# Learned estimates of DFT results for possibly hypothetical materials

We ran ML-r²SCAN on CuPd3Ba8 [#166] and found that its plasma frequency is 2.3 eV.